Formula & Functional & Remark & Refractive index at 633 nm \\
\hline
non-crystalline hafnium scandium oxynitride (Hf$_{0.83}$Sc$_{0.17}$O$_{0.918}$N$_{0.665}$) & ML-r2SCAN with HSE06's shift & a learned potential made the glass; this method failed a lab check & 2.421 \\
non-crystalline BNH (atomic ratio B:N:H = 65:28:7, mass density 2.559 g cm⁻³) & ML-r2SCAN with HSE06's shift & a learned potential made the glass; this method failed a lab check & 2.87 \\